Machine-learning estimates, not calculations

compound; symmetry; case; theory; result
Si-I; -; Fᵢ–Beᵢ complex; surrogate DFT-HSE06; binding energy (positive if they attract) (Be_i(0) + F_i(-1) → Be_i–F_i(-1)) 0.75 eV
HfO2; Pca21; In on Hf's site next to Mg on Hf's site; ML-predicted DFT-HSE06; binding energy (positive if they attract) (In_Hf(-1) + Mg_Hf(-2) → In_Hf–Mg_Hf(-3)) -0.25 eV
4H-SiC; P6₃mc; substitutional Zn impurity at the C site neighboring a substitutional vanadium impurity at the Si site; ML-DFT-HSE06; binding energy (positive if they attract) (between neutral defects) 1.77 eV
hexagonal BN; -; Cu substituting for B complexed with the Mn interstitial; ML-estimated DFT-HSE06; binding energy (positive if they attract) (between neutral defects) 6.05 eV
HfZrO4; Pc; In on Hf's site next to Ta on Zr's site, an ordered alloy; estimated DFT-HSE06; binding energy (positive if they attract) (In_Hf(-1) + Ta_Zr(-4) → In_Hf–Ta_Zr(-5)) -0.31 eV
α-GaN; -; Cᵢ–S_N complex; ML-DFT-HSE06; binding energy (positive if they attract) (S_N(+1) + C_i(-1) → S_N–C_i(0)) 0.58 eV
low quartz (SiO₂); -; Cuᵢ–N_O complex; ML-DFT-HSE06; binding energy (positive if they attract) (N_O(-1) + Cu_i(+1) → N_O–Cu_i(0)) 2.01 eV
2H-MoS₂; -; Sn_Mo–Li_Mo complex; ML-DFT-HSE06; binding energy (positive if they attract) (Li_Mo(-2) + Sn_Mo(-1) → Li_Mo–Sn_Mo(-3)) 0.11 eV
HfSiO₄; I4₁/amd; P_Si–C_O complex; surrogate DFT-HSE06; binding energy (positive if they attract) (between neutral defects) 4.63 eV
bixbyite In₂O₃; -; Fe_In–Al_In complex; estimated DFT-HSE06; binding energy (positive if they attract) (between neutral defects) -0.01 eV
cubic CeO₂; -; Clᵢ–Al_Ce complex; ML-DFT-HSE06; binding energy (positive if they attract) (between neutral defects) 2.93 eV
monoclinic ZrO2; P21/c; W on Zr's site next to interstitial Mn; ML-DFT-HSE06; binding energy (positive if they attract) (W_Zr(-1) + Mn_i(-1) + e⁻ → W_Zr–Mn_i(-3)) 0.75 eV
cubic diamond (C); -; Clᵢ–As_C complex; surrogate DFT-HSE06; binding energy (positive if they attract) (between neutral defects) 2.28 eV
InGaZnO4; P2/m; Na on Ga's site next to Zn on Ga's site, an ordered alloy; ML-estimated DFT-HSE06; binding energy (positive if they attract) (Na_Ga(+1) + Zn_Ga(0) → Na_Ga–Zn_Ga(+1)) 0.57 eV
cubic BAs; F4̄3m; S_As–Na_B complex; ML-DFT-HSE06; binding energy (positive if they attract) (between neutral defects) 2.95 eV
zinc-blende InP; F-43m; Nb on In's site next to Ti on In's site; ML-predicted DFT-HSE06; binding energy (positive if they attract) (Nb_In(0) + Ti_In(+1) → Nb_In–Ti_In(+1)) 0.12 eV